# Machine-learning estimates for materials that may not exist (not first-principles results)

monoclinic Bi2LaS6Sb (P21/m)
functional: ML-r2SCAN+rVV10
F_vib including zero-point energy at 50 K: 28.9 meV/atom

cubic AgF2H (Pa-3)
functional: ML-r²SCAN
F_vib including zero-point energy at 50 K: 90.2 meV/atom

trigonal Ac2O3 (P-3m1)
functional: ML-r²SCAN
F_vib including zero-point energy at 50 K: 42.9 meV/atom

tetragonal CuIn3P2Te2 (P-4m2)
functional: ML-r²SCAN
F_vib including zero-point energy at 50 K: 28.4 meV/atom

cubic N6WZr3 (Ia-3)
functional: ML-r²SCAN
F_vib including zero-point energy at 50 K: 71.2 meV/atom

monoclinic GeMnO6Te (C2/c)
functional: ML-r²SCAN
F_vib including zero-point energy at 50 K: 75.3 meV/atom

cubic ordered Sr0.5Ca0.5Rh2 (F-43m)
functional: ML-r²SCAN
F_vib including zero-point energy at 50 K: 24.2 meV/atom

Rh5Ta2O12 (P1)
functional: ML-r2SCAN+U
F_vib including zero-point energy at 50 K: 70.7 meV/atom

Rb2Mn3Ge4O13 (P21/c)
functional: ML-r²SCAN
F_vib including zero-point energy at 50 K: 66.5 meV/atom

monoclinic Ba2F8Sr (C2/m)
functional: ML-r²SCAN
F_vib including zero-point energy at 50 K: 34.5 meV/atom

BaGa4O7 (Pmn21)
functional: ML-r²SCAN
F_vib including zero-point energy at 50 K: 65.6 meV/atom

cubic ClFr (Pm-3m)
functional: ML-r2SCAN+rVV10
F_vib including zero-point energy at 50 K: 13.1 meV/atom

triclinic Ca2CoO14P4Zn (P-1)
functional: ML-r2SCAN+U
F_vib including zero-point energy at 50 K: 89.7 meV/atom

monoclinic F7GeLi3 (Cm)
functional: ML-r²SCAN
F_vib including zero-point energy at 50 K: 63.4 meV/atom

trigonal Mo3S4Se2TaTe2 (P3m1)
functional: ML-r2SCAN+rVV10
F_vib including zero-point energy at 50 K: 41.0 meV/atom

orthorhombic F7InO7V5 (Ibca)
functional: ML-r2SCAN+U
F_vib including zero-point energy at 50 K: 65.5 meV/atom